Estimates, from a fitted model

For each compound: ML-estimated bandgap [electron volts]; ML-estimated heat conductivity [W m⁻¹ K⁻¹]; ML-estimated mean atomic volume [Å³]; ML-estimated fusion temperature [K]; ML-estimated Debye temperature Θ_D [K]
InSn2Bi3S8 is 1.02, 0.76, 24.5, 1021, 210
BaNa4Zn6Si5O19 is 4.26, 2.39, 13.00, 1434, 440
Ta0.5Hf0.5N0.68O1.32 is 2.36, 3.46, 11.43, 2184, 450
As0.92In0.08S is 2.03, 1.11, 25.2, 658, 180
CuN2O4 is 2.68, 2.67, 12.49, 495, 270
AlC3NS2Br5 is 3.24, 1.09, 25.9, 415, 140
BaGaP2O6 is 5.67, 2.36, 14.12, 1359, 350
Sr2ScS2IO9 is 4.74, 1.73, 15.74, 1357, 340
Zn4SO3 is 2.87, 10.6, 13.78, 1905, 390
RbInTe2O6 is 3.93, 1.28, 16.89, 1142, 250
EuGdP2O8 is 3.67, 4.94, 12.00, 1667, 450
Ce0.8Pr0.2VO4 is 1.90, 2.82, 14.60, 1928, 400
Ga1.17Sb0.83Te0.3 is 0.74, 10.1, 28.5, 986, 260
Ga0.99Cd0.01Se0.01As0.99 is 1.39, 20.0, 22.7, 1426, 330
Bi1.4Al0.6Se3 (R-3m, No. 166) is 0.70, 0.62, 26.7, 1024, 190
SrCdSnS4 is 2.63, 1.04, 25.8, 1261, 230